Surrogate-model predictions

According to surrogate r2SCAN+rVV10, CsCl-type SmRh (110)/cubic ZnGa2O4 (110) (remark: this method failed a lab check: work of separation) has a work of separation of 2.74 J/m².